Ca₄Ti₇NiSnO₂₁ (P-1, triclinic) | ML-r²SCAN | static dielectric constant 24.8
Rb₄CuRe₂BBr₁₀F₈ (C2/m, monoclinic) | ML-r2SCAN+rVV10 and HSE06 | static dielectric constant 5.55
Y₃LaO₆ (Cmc2₁, orthorhombic) | ML-r2SCAN, with HSE06's ε∞ | static dielectric constant 17.1
Hf2ON2 (P1) | ML-r²SCAN | static dielectric constant 24.2